# ML estimates for known or invented materials (not calculations)

[ML-r2SCAN meta-GGA] Zr2Ge (P-62m): orientation-averaged linear expansion coefficient α(300 K) = 7.8 ppm/°C
[ML-r2SCAN meta-GGA] hexagonal ZrAl5(10-11) (P6322): surface energy γ = 1.31 J m-2
[ML-r2SCAN+D3] amorphous As22S78 (remark: a learned potential made the glass): energy of formation = 0.01 eV atom⁻¹
[ML-r2SCAN with hybrid band edges] 4H-SiC channel with a SiO1.22N0.52 dielectric (remark: a learned potential made the glass; this method failed a lab check): conduction band offset (Si1O1.22N0.52 relative to 4H-SiC) = 2.53 eV
[an ML model of a dielectric-dependent hybrid with spin–orbit coupling] junction between BaSn0.25Ti0.75O3 and PbSn0.5Ti0.5O3 grown on AgNbO3(001) (remark: this method failed a lab check): valence band offset ΔE_v (positive if lower in PbSn0.5Ti0.5O3) = -0.95 eV
[ML-r2SCAN+rVV10 with HSE06 band edges] PtVSbS6 (P312), interstitial H (remark: further charges may be stable): transition level ε(0/1−) measured from the VBM = 1.02 eV
[ML-r2SCAN meta-GGA] FeRu4Si3 (P4/mmm): intraband plasma frequency = 4.28 eV
[ML-r2SCAN+D3] amorphous silicon-antimony-selenium (9 at.% Si, 18 at.% Sb and 73 at.% Se) (remark: a learned potential made the glass): energy of formation = -0.15 eV atom⁻¹
[ML-r2SCAN+rVV10] triclinic NaLaSe2(1-10) (P-1): ionization potential = 5.13 eV
[ML-DFT (PBEsol)] triclinic Sc48Ge15Sb (P1): enthalpy of formation = -0.54 eV atom⁻¹
[ML-r2SCAN+rVV10] a-Si-B-Al-O (cation ratio Si:B:Al = 67:29:4) (remark: a learned potential made the glass): gravimetric density = 2.10 g cm⁻³
[ML-r2SCAN meta-GGA] tetragonal Ni7Sb (I4/m): estimated E_g = 0.00 eV
[ML-r2SCAN+rVV10] orthorhombic Cs2NaLaAs2 (Ibam): m_h* = 1.09 m₀
[ML-r2SCAN meta-GGA] tungsten-indium metallic glass (86 at.% W and 14 at.% In) (remark: a learned potential made the glass): formation energy E_f = 0.51 eV atom⁻¹
[ML-r2SCAN meta-GGA] rhombohedral N2MgPd3(12-32) (R-3m): WF = 4.59 eV
[ML-r2SCAN+rVV10] tetragonal RbCsBr2 (P4/mmm): m_h* = 2.00 m₀